Machine-learning estimates for known or invented materials (not first-principles results):

ML-r2SCAN meta-GGA run on Ca2AlGe2 in P4/mbm, No. 127, (211) face finished: surface energy = 0.79 J/m²
ML-r2SCAN meta-GGA run on calcium sulphate in I-4, No. 82, (001) face finished: surface energy = 0.40 J/m²
ML-r2SCAN meta-GGA run on FePdAs3Se in P21, (010) surface finished: surface energy = 0.77 J/m²
ML-r2SCAN meta-GGA run on Ru2Co3Si in Cmmm, (010) surface finished: surface energy = 2.19 J/m²